Machine-learning estimates for possibly hypothetical materials.

When a-Ga$_{10}$Si$_{28}$Te$_{30}$Se$_{32}$ is calculated with ML-r2SCAN+D3 (remark: a learned potential made the glass), the formation energy per atom (ΔE$_{f}$) is -0.23 eV/atom.